Surrogate-model predictions

According to ML-estimated r²SCAN+rVV10, RbErO₂(0001) on an AlN(101̄0) substrate has an interfacial work of separation of 0.42 J m⁻².
According to ML-estimated r²SCAN+rVV10, Pm-3m ScPd3(111) on I4/mcm Ta2Ni(110) has an interfacial work of separation of 4.4 J m⁻².
At the ML-estimated r²SCAN+rVV10 level, Bi₂Ir₂O₇(100) on a KBr(100) substrate (remark: this method failed a lab check: work of separation) shows an interfacial work of separation of 0.35 J m⁻².
According to ML-estimated r²SCAN+rVV10, Pm-3m HfRu(100) on P3221 SiO2(01-11) (remark: this method failed a lab check: work of separation) has an interfacial work of separation of 2.9 J m⁻².
At the ML-estimated r²SCAN+rVV10 level, ScPd₃(111) on a Ti₂O₃(011̄2) substrate shows an interfacial work of separation of 2.32 J m⁻².
At the ML-estimated r²SCAN+rVV10 level, Rb₂PtCl₆(111) on a Sb₂TeSe₂(0001) substrate shows an interfacial work of separation of 0.29 J m⁻².
According to ML-estimated r²SCAN+rVV10, Pnma SrZrO3(010) on Fm-3m Mg2Sn(111) has an interfacial work of separation of 1.24 J m⁻².
At the ML-estimated r²SCAN+rVV10 level, Pm-3m PdCu3(110) on I41/amd MoB(001) shows an interfacial work of separation of 3.4 J m⁻².
At the ML-estimated r²SCAN+rVV10 level, PbWO₄(001) with a NiAl(110) overlayer (remark: this method failed a lab check: a work of adhesion's change between two substrates) shows an interfacial work of separation of 0.72 J m⁻².
At the ML-estimated r²SCAN+rVV10 level, NbRu(101) on a TiRu(111) substrate shows an interfacial work of separation of 4.58 J m⁻².
At the ML-estimated r²SCAN+rVV10 level, Mg(101̄0) on a Ti₂GaC(101̄0) substrate shows an interfacial work of separation of 1.65 J m⁻².
At the ML-estimated r²SCAN+rVV10 level, K₂PdCl₄(001) on a Zn₃Mo₂O₉(102̄) substrate shows an interfacial work of separation of 0.44 J m⁻².
According to ML-estimated r²SCAN+rVV10, P-3m1 MgBr2(0001) on P63/m Si3N4(0001) has an interfacial work of separation of 0.28 J m⁻².
According to ML-estimated r²SCAN+rVV10, P-6m2 TaN(10-11) on Pm-3m TmTl(100) has an interfacial work of separation of 3.33 J m⁻².
According to ML-estimated r²SCAN+rVV10, Nb₃Al₂C(110) on a Ti₃InN(110) substrate has an interfacial work of separation of 4.5 J m⁻².
At the ML-estimated r²SCAN+rVV10 level, B-terminated Mo₂B(001) with a Tl(0001) overlayer (remark: this method has passed no lab check, and failed one on pairs that react) shows an interfacial work of separation of 1.58 J m⁻².
According to ML-estimated r²SCAN+rVV10, SrPd₂(111) on a trigonal SiO₂(101̄0) substrate (remark: this method failed a lab check: work of separation) has an interfacial work of separation of 2.61 J m⁻².
According to ML-estimated r²SCAN+rVV10, 1T'-MoTe₂(001) on a Rh(110) substrate has an interfacial work of separation of 1.81 J m⁻².
At the ML-estimated r²SCAN+rVV10 level, Pm-3n V3Ge(110) on Pm-3m SrHg(100) shows an interfacial work of separation of 2.62 J m⁻².
At the ML-estimated r²SCAN+rVV10 level, Cu₃Ge(100) on a NbPd₃(101) substrate shows an interfacial work of separation of 3.42 J m⁻².
According to ML-estimated r²SCAN+rVV10, BiOF(001) on a KPrO₂(101̄4) substrate has an interfacial work of separation of 0.9 J m⁻².
At the ML-estimated r²SCAN+rVV10 level, cubic HfO₂(110) on a Li₂S(110) substrate shows an interfacial work of separation of 0.98 J m⁻².
According to ML-estimated r²SCAN+rVV10, Pd₂B(110) on a CdBr₂(0001) [4H polytype] substrate (remark: this method failed a lab check: work of separation) has an interfacial work of separation of 0.52 J m⁻².
According to ML-estimated r²SCAN+rVV10, LaOS(111) on a SrHCl(001) substrate has an interfacial work of separation of 0.33 J m⁻².
At the ML-estimated r²SCAN+rVV10 level, Pm-3m TmIn3(111) on P-3m1 CaZn2As2(0001) (remark: this method failed a lab check: work of separation) shows an interfacial work of separation of 1.14 J m⁻².
At the ML-estimated r²SCAN+rVV10 level, CaCN₂(011̄2) on a tetragonal ZrO₂(100) substrate shows an interfacial work of separation of 1.88 J m⁻².
At the ML-estimated r²SCAN+rVV10 level, SrHg(100) on a Ni₃P(110) substrate shows an interfacial work of separation of 2.23 J m⁻².
At the ML-estimated r²SCAN+rVV10 level, NbIr₃(100) on a MoSi₂(110) substrate shows an interfacial work of separation of 5.27 J m⁻².
At the ML-estimated r²SCAN+rVV10 level, Sr₂Ru₃O₁₀(100) on a Pt(100) substrate shows an interfacial work of separation of 1.55 J m⁻².
At the ML-estimated r²SCAN+rVV10 level, LiO(112̄0) on a Sc₂Se₃(001) substrate shows an interfacial work of separation of 1.36 J m⁻².
According to ML-estimated r²SCAN+rVV10, Ti(101̄0) on a Nb₂AlC(0001) substrate has an interfacial work of separation of 4.69 J m⁻².
At the ML-estimated r²SCAN+rVV10 level, CrGeTe₃(0001) on a CaMg₂N₂(0001) substrate shows an interfacial work of separation of 0.51 J m⁻².